Machine-learning estimates, not calculations

{"compound": "cubic BN", "system": "pair made of Zn on the B site and C on the B site", "method": "ML-estimated HSE06", "remark": "shallow levels aren't counted", "transition level above valence band (0/-2) [eV]": 5.59}
{"compound": "alpha-Al2O3", "space_group": "R-3c", "system": "Nb on Al's site next to interstitial Co", "method": "estimated HSE06", "binding energy (positive if they attract) (Nb_Al(+2) + Co_i(+2) → Nb_Al–Co_i(+4)) [eV]": -1.5}
{"compound": "GaN", "system": "interstitial Ni (Ni_{i}) diffusion, q = +3", "method": "ML-estimated HSE06", "migration barrier [eV]": 1.45}
{"compound": "InGaZnO4", "space_group": "P2/m", "system": "V_{Ga}–Ti_{In} center, an ordered alloy", "method": "ML-estimated HSE06", "binding energy (positive if they attract) (Ti_In(+1) + v_Ga(0) + h⁺ → Ti_In–v_Ga(+2)) [eV]": 0.27}